K3AgS2 (01-15) surface (R-3c), from the bulk band edges by ML-HSE06 hybrid DFT -> E_vac − E_VBM 4.07 eV
P63/mmc Co(0001) on Pbcn CaNb2O6(100) by ML-r²SCAN+rVV10 (remark: this method failed a lab check) -> separation work 0.62 J/m2
CuSCN (P63mc) by ML-r2SCAN meta-GGA (remark: without LO-TO splitting) -> ω_max(Γ) 2176 1/cm
In0.375Ga0.625As0.125Sb0.875/Al0.5625Ga0.4375Sb on InAs(001) by ML-HSE06 with spin–orbit coupling (remark: this method failed a lab check) -> barrier height for holes going from In0.375Ga0.625As0.125Sb0.875 to Al0.5625Ga0.4375Sb 0.29 eV